Estimates, from a fitted model

# ML-estimated characteristic Debye temperature [K]; ML-estimated isotropic shear modulus [gigapascals]
Ca0.98Os0.2Ru3.8Sb12.08, 270 51
Co(BiS2)2, 202 20
Na1.08Al0.98Si0.92Ga0.014, 371 21
PdInS, 242 33
AgZrLaS4, 251 26
BiZr2Ce, 188 31
Ru0.76Pt0.24, 451 160
P4/mmm Ti0.862Nb0.0714Al0.9S0.1666, 539 79
GaV5Ge2, 497 90
TiNdBa2O6, 403 68
NiBi2O6, 369 60
Pnma FeGdB2, 477 100
Nb0.93Ti0.07FeSb, 380 90
SrZr0.4Si1.6, 363 44
WNiVNbTa, 320 90
Pr6Si2Mo6O25, 445 63